Estimated by a model fitted to DFT

[ML-predicted HSE06] beta-Ga2O3 in C2/m, Ta_Ga-Be_i complex (remark: shallow levels aren't counted): transition level above valence band (+2/0) = 3.99 eV
[ML-predicted HSE06] theta-Al2O3, P on Al's site next to P on Al's site (remark: shallow levels aren't counted): CBM-referenced depth of ε(-2/-4) = 0.19 eV
[estimated HSE06] wurtzite BeO, Sc_Be-H_i pair: binding energy (positive if they attract) (Sc_Be(+1) + H_i(-1) → Sc_Be–H_i(0)) = 2.04 eV
[ML-estimated HSE06] ZB GaAs, vacancy of As next to interstitial Mn (remark: shallow levels aren't counted): transition level above valence band (+1/0) = 0.58 eV